Surrogate-model predictions for known or invented materials (not calculations)

## V7Ga(104) surface (I4/mmm, #139)
ML-r2SCAN results
surface energy per unit area: 2.5 J/m^2

## YFe2 (Fd-3m), (100) surface
ML-r2SCAN results
r²SCAN adsorption energy of NH3: -0.9 eV

## non-crystalline Al0.56Ca0.25Si0.19O0.74N0.49
ML-r²SCAN+rVV10 results
remark: a learned potential made the glass
gravimetric density: 3.0 g/cm³

## Rb3Ce2CdS6 (C2/m)
ML-r²SCAN+rVV10 results
incompressibility: 41 GPa